Estimates for ideal, clean interfaces

- Fm-3m TaN(100) on Im-3m Cr(110): ML-predicted r2SCAN+rVV10 ideal work of separation (W_sep) 3.01 J/m^2
- LaCd(111) [Pm3̄m]/V(110) [Im3̄m] interface: ML-predicted r2SCAN+rVV10 ideal work of separation (W_sep) 2.64 J/m^2
- P213 PtAl(110) on Fm-3m HfO2(110): ML-predicted r2SCAN+rVV10 (remark: this method failed a lab check: work of separation) ideal work of separation (W_sep) 2.46 J/m^2
- P63/mmc AgAlO2(10-10) on I4/mmm Ba2ZrO4(001): ML-predicted r2SCAN+rVV10 ideal work of separation (W_sep) 0.61 J/m^2
- Pt₃Si(101̄) [C2/m]/HoS(100) [Fm3̄m] interface: ML-predicted r2SCAN+rVV10 ideal work of separation (W_sep) 2.25 J/m^2
- Mn₂Au(001) [I4/mmm]/CsPbF₃(100) [Pm3̄m] interface: ML-predicted r2SCAN+rVV10 (remark: this method failed a lab check: work of separation) ideal work of separation (W_sep) 1.08 J/m^2
- TlBr(100) [Pm3̄m]/SrMg₂Sb₂(0001) [P3̄m1] interface: ML-predicted r2SCAN+rVV10 ideal work of separation (W_sep) 0.41 J/m^2
- R-3m Bi3Se4(0001) on P63/mmc Ti2InN(0001): ML-predicted r2SCAN+rVV10 ideal work of separation (W_sep) 3.62 J/m^2
- Pt₃Si(111̄) [C2/m]/Y₂C(0001) [R3̄m] interface: ML-predicted r2SCAN+rVV10 ideal work of separation (W_sep) 3.84 J/m^2
- CaAg(010) [Cmcm]/Mg₃Sb₂(101̄1) [P3̄m1] interface: ML-predicted r2SCAN+rVV10 (remark: this method failed a lab check: work of separation) ideal work of separation (W_sep) 1.1 J/m^2
- V₃S(110) [I4̄2m]/MoB(001) [I4₁/amd] interface: ML-predicted r2SCAN+rVV10 ideal work of separation (W_sep) 4.15 J/m^2
- AlN(0001)A [P6₃mc]/NiBr₂(0001) [R3̄m] interface: ML-predicted r2SCAN+rVV10 ideal work of separation (W_sep) 0.32 J/m^2
- Zr₅Te₄(110) [I4/m]/NiSb₂(010) [Pnnm] interface: ML-predicted r2SCAN+rVV10 ideal work of separation (W_sep) 1 J/m^2
- YNi₂(110) [Fd3̄m]/SiO₂(100) [P4₁2₁2] interface: ML-predicted r2SCAN+rVV10 (remark: this method failed a lab check: work of separation) ideal work of separation (W_sep) 3.9 J/m^2
- FeAl₆(001) [Cmcm]/Ta₂AlC(0001) [P6₃/mmc] interface: ML-predicted r2SCAN+rVV10 ideal work of separation (W_sep) 4.27 J/m^2
- LaOCl(001)–Cu(111) interface: ML-predicted r2SCAN+rVV10 (remark: this method failed a lab check: a work of adhesion's change between two substrates) separation work 0.5 J/m^2
- TaIr₃(111) [Pm3̄m]/Mg(101̄0) [P6₃/mmc] interface: ML-predicted r2SCAN+rVV10 ideal work of separation (W_sep) 3.05 J/m^2
- MgS(100) [Fm3̄m]/Rb₂TeCl₆(100) [Fm3̄m] interface: ML-predicted r2SCAN+rVV10 ideal work of separation (W_sep) 0.19 J/m^2
- I41md NbAs(101) on Fd-3m LiGa(110): ML-predicted r2SCAN+rVV10 ideal work of separation (W_sep) 2.01 J/m^2
- Pt₃Si(111̄) [C2/m]/FeSe₂(001) [Pnnm] interface: ML-predicted r2SCAN+rVV10 (remark: this method failed a lab check: work of separation) ideal work of separation (W_sep) 2.16 J/m^2
- ErAuSn(110) [F4̄3m]/AlF₃(101̄4) [R3̄c] interface: ML-predicted r2SCAN+rVV10 ideal work of separation (W_sep) 1.19 J/m^2
- WC(112̄0) [P6̄m2]/LaCu₂(101̄1) [P6/mmm] interface: ML-predicted r2SCAN+rVV10 ideal work of separation (W_sep) 3.33 J/m^2
- BiVO₄(010) [Pbcn]/GaF₃(011̄2) [R3̄c] interface: ML-predicted r2SCAN+rVV10 ideal work of separation (W_sep) 1.06 J/m^2
- Pb₃O₄(110) [Pbam]/ThO₂(111) [Fm3̄m] interface: ML-predicted r2SCAN+rVV10 ideal work of separation (W_sep) 0.56 J/m^2